ScZrFeRu (F-43m, No. 216), Ru and Sc on each other's sites, charge: 0; ML-r²SCAN; swap energy ΔE_swap for two nearby atoms 2.26 eV
Ag₂Sb₂S₅ (P-1, No. 2), at T = 300 K; ML-r²SCAN; κ_L (isotopically pure) 0.65 W/m-K
LiNi₂H₇ (Cmmm, No. 65), (021) surface plane; ML-r²SCAN; γ_surf 0.50 J m⁻²
IrS₂ (iridium disulfide) (P-3m1, No. 164), (0001) surface plane; ML-r²SCAN; E_vac − E_F 6.12 eV
ordered CaTe₀.₅S₀.₅ (R-3m, No. 166); ML-r2SCAN+rVV10; valence-band hole effective mass 0.63 m_0
Tl2CaF8 (C2/m); ML-r2SCAN+U; static k value 9.8
Cr₂CuC (P6₃/mmc, No. 194); ML-r²SCAN (remark: without LO-TO splitting); maximum zone-center phonon frequency (no LO-TO splitting) 694 cm^-1
Mg₃Sn₂O₅ (Pca2₁, No. 29), (100) surface plane; an ML model of the study of adsorption in HSE06 (starting from r2SCAN's structures); ΔE_O* (HSE06) 1.80 eV